{"compound": "amorphous Ge–Si–As–Te (38 at.% Ge, 18 at.% Si, 4 at.% As and 40 at.% Te)", "method": "an ML model of a learned potential", "density [g cm⁻³]": 4.80}
{"compound": "amorphous Ge16Si20S55Se9", "method": "an ML model of a learned potential", "density [g cm⁻³]": 2.31}